At the ML-r2SCAN+rVV10 level, rhombohedral HfTe2O6 (R3) shows an elastic stiffness constant C11 of 90 GPa.
At the ML-DFT-r2SCAN level, Ca2Cd4SnAs3 (P-4m2) shows an elastic stiffness constant C11 of 78 GPa.
According to ML-DFT-r2SCAN, monoclinic Pa6Ce6N5O5 (C2/m) has an elastic stiffness constant C11 of 232 GPa.
At the ML-DFT-r2SCAN level, hexagonal InZr4C2S (P-6m2) shows an elastic stiffness constant C11 of 288 GPa.
At the ML-DFT-r2SCAN level, tetragonal Pt7Pd7Sc2Mg8 (I4) shows an elastic stiffness constant C11 of 193 GPa.
According to ML-DFT-r2SCAN, tetragonal IrHf2C2 (I4/mmm) has an elastic stiffness constant C11 of 423 GPa.
According to ML-DFT-r2SCAN, hexagonal TiMg5 (P-62m) has an elastic stiffness constant C11 of 86 GPa.
At the ML-DFT-r2SCAN level, tetragonal Pt4Ru (I4/m) shows an elastic stiffness constant C11 of 403 GPa.
At the ML-DFT-r2SCAN level, WPt8 (I4/mmm) shows an elastic stiffness constant C11 of 417 GPa.
According to ML-DFT-r2SCAN, MgSr4Y8 (C2/m) has an elastic stiffness constant C11 of 45 GPa.
At the ML-DFT-r2SCAN level, EuScGe (I4/mmm) shows an elastic stiffness constant C11 of 102 GPa.
At the ML-DFT-r2SCAN level, rhombohedral Nd2Sr2O5 (R-3m) shows an elastic stiffness constant C11 of 195 GPa.
At the ML-DFT-r2SCAN level, CaIr2Al3 (Cmcm) shows an elastic stiffness constant C11 of 145 GPa.
According to ML-DFT-r2SCAN, AuIrS2 (Pm-3m) has an elastic stiffness constant C11 of 216 GPa.
According to ML-r2SCAN+rVV10, monoclinic Y2CrMgSe4 (P2/m) has an elastic stiffness constant C11 of 116 GPa.
According to ML-DFT-r2SCAN, monoclinic TaTi5N6 (C2/m) has an elastic stiffness constant C11 of 557 GPa.